Estimates, from a fitted model

Subject: Nd4Os2F11 ML-estimated bulk modulus
Hi, the value is 105 GPa.
The ML-estimated energy gap of Sr₂In₂Ge₂S₉ is 3.5 eV (room temperature).